Read every value below as a machine-learned estimate of what the stated method would give, not as a calculation or measurement. Some random noise has been added.

Estimated HSE06 puts the association energy (neutral pair from neutral constituents, positive = bound) for a complex of interstitial Zr and P replacing O in antiferrodistortive SrTiO3 at 3.22 eV.
For reference, the estimated HSE06 Eb (energy released on pairing) for neutral defects for the Fe-Sb pair (Fe_i–Sb_N) in c-boron nitride is about 0.7 eV.
With estimated HSE06, the binding energy Eb for neutral defects (> 0 is attractive) for Bi on Hf's site next to Bi on O's site in HfSiO4 (I41/amd) is about 5.5 eV.
In the case of the nearest-neighbour configuration of the hydrogen adatom and zirconium substituting for Mo in ML MoSe₂ (remark: all defects neutral), the pair binding energy from estimated HSE06 is 1.8 eV.
In the case of the C_P-S_P complex in InP (indium monophosphide), the pairing energy for neutral defects (energy released on pairing) from estimated HSE06 is about 1.7 eV.
In this work, the binding energy (positive if they attract) (between neutral defects) for the P-Pt pair (P_{O}–Pt_{Ti}) in rutile (TiO2) at the estimated HSE06 level is 1.78 eV.
Within estimated HSE06, the binding energy (energy released when two neutral defects form a neutral pair) for a defect pair in ML WSe₂ with an adsorbed hydrogen atom next to one phosphorus atom in place of a host W atom comes to about 1.9 eV.
For F on O's site next to interstitial vanadium in bixbyite In2O3 (Ia-3), the association energy (neutral defects, isolated defects minus complex) at the estimated HSE06 level of theory is about -1.0 eV.
Based on estimated HSE06, the pair binding energy (positive = bound) for neutral pair from neutral constituents for F on As's site next to Mo on B's site in cubic BAs (F-43m) is estimated at 2.53 eV.
